Estimates, from a fitted model

ML-estimated bulk modulus [GPa]
Ba₂NiP₃ (P6̄2m, #189) = 53
Ge13N2 = 72
K₃CdH₅ (I4/mcm, #140) = 15.6
TaIr₂Si₂ = 244
Bi2Sn2O7 = 167
In0.5121Ga0.027Nb3Te4 = 74
Nd2Si4N6C = 154
Fe₀.₄₅Mn₀.₅₅ = 122
SrCoF₄ = 68
Ho₂Te₃ = 43.8
Na₂Ga₂B₂O₇ = 59
ZnNbF7 (P21/m) = 29.5
Ti5NbO12 = 205
MgS₁₃ = 11.1
NaSi2PO6 = 58
YCrSb3 = 79